Estimates for ideal, clean interfaces

ML-predicted r2SCAN+rVV10 predicts that P4_2/mnm CrO2 (100) on I4_1/amd Sn (101) has a work of separation of 1.15 J/m².

ML-predicted r2SCAN+rVV10 predicts that P2_1/m TaSe3 (001) on Fm-3m Li2Se (110) (remark: this method failed a lab check: work of separation) has a work of separation of 0.34 J/m².

ML-predicted r2SCAN+rVV10 predicts that Pnma Cr3C2 (001) on P6_3/mmc Li3P (10-10) (remark: this method failed a lab check: work of separation) has a work of separation of 1.54 J/m².

ML-predicted r2SCAN+rVV10 predicts that Pm-3m VIr3 (100) on Fd-3m LaRu2 (110) has a work of separation of 4.96 J/m².